Estimates, from a fitted model

Columns: ML-estimated work function φ [eV]; ML-estimated characteristic Debye temperature [K]; ML-estimated linear thermal expansion coefficient [ppm/K]; ML-estimated volume per atom [Å³]; ML-estimated formation enthalpy [eV/atom]
Ge0.1Mg0.9, 3.7, 371, 23.1, 22, -0.11
La0.9Sr0.1B6, 2.6, 754, 5.9, 10.3, -0.53
CdAl, 4.1, 240, 25.3, 19.4, 0.04
Li2Mo9Se11, 4.7, 218, 17.2, 20, -0.67
caesium selenide, 2.3, 114, 34.9, 44, -1.32
Mg3PbSe, 4.1, 254, 15.9, 25, -0.62
Ca3SrO, 2.9, 268, 21.4, 32, -1.26
AgIn(TaSe3)2, 4.8, 183, 12.5, 23, -0.68
Te0.43Se0.57, 5.0, 157, 27.9, 29, -0.03
Zr2Co4C5, 4.2, 581, 7.5, 10.2, -0.35
Tl2CdBi2S5, 4.8, 182, 15.1, 26, -0.43
La2O (No. 166), 2.6, 232, 11.6, 24, -2.05
CsRu2As2, 1.9, 217, 17.8, 24, -0.47
fluorine (No. 225), 6.6, 159, 42.7, 15.2, -0.16
FeBi (Fm-3m), 4.1, 198, 16.7, 20, 0.15
La0.5Ca0.5B6, 2.8, 897, 5.3, 9.8, -0.46
PBr2O2F6, 6.2, 177, 33.1, 16.3, -1.57
CrCu2, 4.5, 365, 14.5, 12.5, 0.09
MoC2S5, 5.2, 228, 21.1, 21, -0.19
Gd2C, 2.8, 224, 9.1, 23, -0.42
HfO0.2N0.8Cl0.7, 4.4, 287, 9.9, 15.9, -2.19
Ho2Al4Sn3Pt10, 4.4, 250, 10.6, 17.4, -0.96
Bi2Se1.8S0.2O, 4.9, 176, 16.1, 24, -0.66
K2Ag2Sb2Te5, 4.5, 139, 26.1, 33, -0.42
Mn(NdTe2)2, 4.4, 184, 11.9, 31, -1.35
Sm0.01Ca0.99 (No. 225), 2.8, 230, 22.3, 44, -0.03
La0.4Ca0.6MnO3, 5.1, 554, 11.5, 11.0, -2.74
C0.7N0.3, 4.9, 422, 15.6, 12.1, 0.33
Rb2BaNi2C8N8, 4.3, 257, 18.0, 18.4, -0.17
Co15Ge4, 4.7, 379, 13.0, 11.5, -0.12
Rh0.98Fe0.02, 5.2, 485, 8.6, 13.8, 0.01
BaAl6, 3.2, 401, 16.7, 22, -0.20